Estimates, from a fitted model

For each compound: ML-estimated transverse velocity [km/s]; ML-estimated polycrystalline Young's modulus [GPa]
Ag0.3Li0.7Br, 1.51, 27
Mg0.85P0.15, 3.41, 59
molybdenum tetrabromide (#65), 1.37, 22
NaFe0.72Cu0.28As, 2.33, 63
Fe2O2.6S0.4, 3.05, 110
Ag2Ga0.6Ge0.4Se3, 1.55, 40
Al0.84Sc1.16O3, 5.1, 270
Ba2AlBiS5, 2.17, 57
Hf0.99Sm0.01Ti3, 2.52, 120
PrFe, 1.67, 51
Cd8Sn3Ge, 1.60, 52
Ho2InMo2, 2.30, 120
Nd2P7Rh12, 2.81, 200
TiCoSb0.7Sn0.3, 3.13, 190
YSbAu, 2.08, 100